Surrogate-model predictions

cubic CaF₂ (space group Fm-3m, cubic), Mg-for-Ca substitution next to a Sc-for-Ca substitution; ML-estimated HSE06 (remark: shallow levels aren't counted); transition level above valence band (+1/0) 8.09 eV
α-quartz GeO₂, Ge antisite on the O site next to a Sr-for-Ge substitution; ML-estimated HSE06 (remark: shallow levels aren't counted); transition level above valence band (-1/-2) 4.79 eV
monoclinic ZrO₂ (space group P2₁/c, monoclinic), Be-for-Zr substitution next to an O vacancy defect; ML-estimated HSE06 (remark: shallow levels aren't counted); transition level above valence band (+2/0) 1.17 eV
wurtzite AlN, C-for-Al substitution next to a Si-for-Al substitution; surrogate HSE06 (remark: shallow levels aren't counted); transition level above valence band (-2/-4) 5.37 eV
wurtzite GaN (space group P63mc), Hf on Ga's site next to interstitial Ni; estimated HSE06 (remark: shallow levels aren't counted); transition level above valence band (+3/+2) 0.21 eV
cubic Y2O3 (space group Ia-3), In on Y's site next to Sc on Y's site; ML-HSE06 (remark: shallow levels aren't counted); transition level above valence band (+1/0) 0.64 eV
4H-SiC (space group P6₃mc, hexagonal), Be-for-Si substitution next to a Sb-for-Si substitution; estimated HSE06 (remark: shallow levels aren't counted); transition level above valence band (0/-1) 0.71 eV
monoclinic HfZrO₄ (space group Pc, monoclinic), Ti-for-Hf substitution next to Mn at an interstitial site, atomically ordered alloy; ML-HSE06 (remark: shallow levels aren't counted); transition level above valence band (+2/+1) 2.74 eV